Machine-learning estimates for materials that may not exist

a PdTe₂(0001) (P3̄m1)/Mg₂Si(111) (Fm3̄m) stack was studied in ML-r2SCAN+rVV10, where its minimum atom–atom distance between film and substrate equals 2.75 Å.

an AgCoO₂(101̄0) (P6₃/mmc)/La₂GeI₂(0001) (R3̄m) stack was studied in ML-r2SCAN+rVV10, where its minimum atom–atom distance between film and substrate equals 3.03 Å.

a Ni(111) (Fm3̄m)/ZnTe(110) (F4̄3m) stack was studied in ML-r2SCAN+rVV10, where its minimum atom–atom distance between film and substrate equals 2.41 Å.

a NiB(110) (Cmcm)/Sb₂S₃(100) (Pnma) stack was studied in ML-r2SCAN+rVV10, where its minimum atom–atom distance between film and substrate equals 2.11 Å.

Within ML-r2SCAN+rVV10, an Au(110) (Fm3̄m)/Ba₂CaWO₆(112) (I4/m) stack, lattice match 3 is found to have a minimum atom–atom distance between film and substrate of 2.14 Å.

a PdSb₂(111) (Pa3̄)/YPtSb(110) (F4̄3m) stack was studied in ML-r2SCAN+rVV10, where its minimum atom–atom distance between film and substrate equals 2.66 Å.

a CdTe(110) (F4̄3m)/NiSb(101̄0) (P6₃/mmc) stack, lattice match 3 was studied in ML-r2SCAN+rVV10, where its minimum atom–atom distance between film and substrate equals 2.72 Å.

Within ML-r2SCAN+rVV10, a W(100) (Pm3̄n)/ZnGeAs₂(110) (I4̄2d) stack, lattice match 2 is found to have a minimum atom–atom distance between film and substrate of 2.47 Å.

a RbBr(100) (Fm3̄m)/LaAlO₃(0001) (R3̄c) stack was studied in ML-r2SCAN+rVV10, where its minimum atom–atom distance between film and substrate equals 2.84 Å.

a HfH₂(101) (I4/mmm)/ZnSiO₃(010) (C2/c) stack was studied in ML-r2SCAN+rVV10, where its minimum atom–atom distance between film and substrate equals 2.02 Å.

Within ML-r2SCAN+rVV10, P63mc ZnO(11-20) on P4/nmm LaCuOS(101) is found to have a minimum atom–atom distance between film and substrate of 1.97 Å.

an Au₂O₃(010) (Fdd2)/ZrSe₂(0001) (P3̄m1) stack was studied in ML-r2SCAN+rVV10, where its minimum atom–atom distance between film and substrate equals 2.00 Å.

Within ML-r2SCAN+rVV10, a Ta₂AlC(0001) (P6₃/mmc)/Bi₂Te₂Se(0001) (R3̄m) stack is found to have a minimum atom–atom distance between film and substrate of 2.72 Å.

Within ML-r2SCAN+rVV10, a LaTaO₄(100) (P2₁/c)/CdO(100) (Fm3̄m) stack is found to have a minimum atom–atom distance between film and substrate of 2.29 Å.

a TmAu(111) (Pm3̄m)/Ag(111) (Fm3̄m) stack was studied in ML-r2SCAN+rVV10, where its minimum atom–atom distance between film and substrate equals 2.79 Å.

R-3c NdAlO3(11-20) on F-43m GaSb(110) was studied in ML-r2SCAN+rVV10, where its minimum atom–atom distance between film and substrate equals 1.93 Å.

Within ML-r2SCAN+rVV10, a C(110) (Fd3̄m)/LiCl(100) (Fm3̄m) stack is found to have a minimum atom–atom distance between film and substrate of 2.75 Å.

Within ML-r2SCAN+rVV10, an IrGe₄(0001) (P3₁21)/K₂Pt(111) (Fm3̄m) stack is found to have a minimum atom–atom distance between film and substrate of 2.41 Å.

P42/mnm IrO2(101) on Pbam Y4C5(010) was studied in ML-r2SCAN+rVV10, where its minimum atom–atom distance between film and substrate equals 2.00 Å.

a FePd(001) (P4/mmm)/NiSb(101̄0) (P6₃/mmc) stack, lattice match 2 was studied in ML-r2SCAN+rVV10, where its minimum atom–atom distance between film and substrate equals 2.53 Å.

a CdS(101̄0) (P6₃mc)/Mg₄Ta₂O₉(0001) (P3̄c1) stack, lattice match 2 was studied in ML-r2SCAN+rVV10, where its minimum atom–atom distance between film and substrate equals 2.33 Å.

Ia-3 Pr2O3(110) on R-3c IrF3(10-14) was studied in ML-r2SCAN+rVV10, where its minimum atom–atom distance between film and substrate equals 1.97 Å.

a LaCd(111) (Pm3̄m)/Re(0001) (P6₃/mmc) stack was studied in ML-r2SCAN+rVV10, where its minimum atom–atom distance between film and substrate equals 2.81 Å.

a Sc₅Si₃(101̄0) (P6₃/mcm)/Cu(111) (Fm3̄m) stack, lattice match 3 was studied in ML-r2SCAN+rVV10, where its minimum atom–atom distance between film and substrate equals 2.34 Å.

Within ML-r2SCAN+rVV10, Cmcm ScGe2(021) on P63/mmc MoS2(0001), fit 2 is found to have a minimum atom–atom distance between film and substrate of 2.80 Å.

I4/mmm Th2N2Te(101) on P6/mmm YGa2(10-11), fit 4 was studied in ML-r2SCAN+rVV10, where its minimum atom–atom distance between film and substrate equals 2.03 Å.

a SrSe(100) (Fm3̄m)/Li₂ZrF₆(101̄1) (P3̄1m) stack was studied in ML-r2SCAN+rVV10, where its minimum atom–atom distance between film and substrate equals 2.44 Å.

Within ML-r2SCAN+rVV10, Fm-3m PtIn2(110) on P63/mcm Zr5Ge3(0001) is found to have a minimum atom–atom distance between film and substrate of 2.66 Å.

Within ML-r2SCAN+rVV10, Pnma HfSi(110) on Fm-3m YN(100) is found to have a minimum atom–atom distance between film and substrate of 1.98 Å.

Within ML-r2SCAN+rVV10, a NiAl(110) (Pm3̄m)/As₂O₅(100) (P2₁2₁2₁) stack is found to have a minimum atom–atom distance between film and substrate of 1.72 Å.

a ZrO₂(111̄) (P2₁/c)/InGaO₃(0001) (P6₃/mmc) stack was studied in ML-r2SCAN+rVV10, where its minimum atom–atom distance between film and substrate equals 1.85 Å.

Within ML-r2SCAN+rVV10, a Ti₅Si₄(101) (P4₁2₁2)/Ti₉Se₂(010) (Pbam) stack is found to have a minimum atom–atom distance between film and substrate of 2.46 Å.